Surrogate-model predictions

We ran ML-predicted r²SCAN+rVV10 on Pm-3m HfIr3(110) grown on I41/amd Mo2N(001) and found that its work of separation is 4.3 J/m². We ran ML-predicted r²SCAN+rVV10 on P213 CoSi(100) grown on F-43m SiC(100) (remark: this method failed a lab check: work of separation) and found that its work of separation is 4.9 J/m². When Im-3m Ra(100) on Pm-3m ZrRh3(100) is calculated with ML-predicted r²SCAN+rVV10, the work of separation is 2.3 J/m². When P63/mmc Zr(10-11) grown on F-43m NbRuSb(110) is calculated with ML-predicted r²SCAN+rVV10 (remark: this method failed a lab check: work of separation), the work of separation is 3.5 J/m². We ran ML-predicted r²SCAN+rVV10 on Im-3m Ir3Ge7(110) grown on Fm-3m Co(100) and found that its work of separation is 3.4 J/m². When I4/mmm Y2BiO2(101) on P63/mmc Zr2InN(0001) is calculated with ML-predicted r²SCAN+rVV10, the work of separation is 2.3 J/m². When Pbam Ca2SnO4(010) grown on F-43m GaP(110) is calculated with ML-predicted r²SCAN+rVV10, the work of separation is 0.9 J/m². When R-3m PdCoO2(01-15) grown on I4/mcm Mo5Si3(110) is calculated with ML-predicted r²SCAN+rVV10, the work of separation is 3.5 J/m². We ran ML-predicted r²SCAN+rVV10 on R-3m PdCoO2(01-15) on P4/mmm FeNi(101) and found that its work of separation is 3 J/m². When P6/mmm YbSi2(11-20) grown on Fm-3m AgBr(100) is calculated with ML-predicted r²SCAN+rVV10 (remark: this method failed a lab check: work of separation), the work of separation is 1.1 J/m². We ran ML-predicted r²SCAN+rVV10 on Fddd TiSi2(010) on F-43m TiCoSb(110) (remark: this method failed a lab check: work of separation) and found that its work of separation is 2.8 J/m². When Fm-3m ScS(100) on Cmce BaSiN2(010) is calculated with ML-predicted r²SCAN+rVV10 (remark: this method failed a lab check: work of separation), the work of separation is 0.3 J/m². When P63/mmc Ti2GaN(0001) grown on P-3m1 PtTe2(0001) is calculated with ML-predicted r²SCAN+rVV10, the work of separation is 2.4 J/m². When R-3c Ga2O3(0001) grown on Fm-3m K2Te(111) is calculated with ML-predicted r²SCAN+rVV10, the work of separation is 0.7 J/m². We ran ML-predicted r²SCAN+rVV10 on Al(111) on a Ti-ended Ti2AlN(0001) substrate (remark: this method has passed no lab check, and failed one on pairs that react) and found that its work of separation is 4 J/m². When Fdd2 Y3Ge5(011) grown on I41/amd YSi2(001) is calculated with ML-predicted r²SCAN+rVV10, the work of separation is 2 J/m². We ran ML-predicted r²SCAN+rVV10 on Fm-3m HoAs(100) grown on Fm-3m TiC(100) and found that its work of separation is 1.2 J/m². When Im-3m Nb(110) grown on Pnnm FeSe2(101) is calculated with ML-predicted r²SCAN+rVV10 (remark: this method failed a lab check: work of separation), the work of separation is 3.1 J/m². When P63/m AcCl3(10-10) grown on R-3m RbLaSe2(0001) is calculated with ML-predicted r²SCAN+rVV10, the work of separation is 0.2 J/m². We ran ML-predicted r²SCAN+rVV10 on Fd-3m NdPt2(111) grown on Fm-3m Cu(111) and found that its work of separation is 2.9 J/m². We ran ML-predicted r²SCAN+rVV10 on Pb(001) on a Mo5Si3(101) substrate (remark: this method has passed no lab check, and failed one on pairs that react) and found that its work of separation is 1.9 J/m². When P63/mmc Ti(0001) grown on P6/mmm BaAg5(11-21) is calculated with ML-predicted r²SCAN+rVV10, the work of separation is 2.5 J/m². When Fm-3m ZrC(100) on Pnma SrCaGe(100) is calculated with ML-predicted r²SCAN+rVV10 (remark: this method failed a lab check: work of separation), the work of separation is 0.9 J/m². We ran ML-predicted r²SCAN+rVV10 on Fm-3m Au(100) grown on Fd-3m ZrMo2(111) and found that its work of separation is 4.1 J/m². We ran ML-predicted r²SCAN+rVV10 on I4/mmm In(110) on F-43m BeSe(100) (remark: this method failed a lab check: work of separation) and found that its work of separation is 0.5 J/m². We ran ML-predicted r²SCAN+rVV10 on P63mc InN(11-20) grown on I4/mmm Ba2ZrO4(001) and found that its work of separation is 1.7 J/m². When F-43m AlAs(100) grown on P-4m2 AlInAs2(100) [zincblende (110)] is calculated with ML-predicted r²SCAN+rVV10, the work of separation is 1.2 J/m². When Fm-3m Ag(110) grown on Cmc21 ZrGeTe4(010) is calculated with ML-predicted r²SCAN+rVV10 (remark: this method failed a lab check: work of separation), the work of separation is 0.8 J/m². When I41/amd MoB(001) grown on Fm-3m GeTe(110) is calculated with ML-predicted r²SCAN+rVV10 (remark: this method failed a lab check: work of separation), the work of separation is 1.6 J/m². When I4/mmm TiAl3(101) grown on Im-3m Ta(110) is calculated with ML-predicted r²SCAN+rVV10, the work of separation is 3.8 J/m². When Pmmn Cu3Al(100) on Pnnm Pd2B(010) is calculated with ML-predicted r²SCAN+rVV10, the work of separation is 2.7 J/m². When I41md TaAs(001) on P4/mmm FePt(101) is calculated with ML-predicted r²SCAN+rVV10, the work of separation is 4.9 J/m².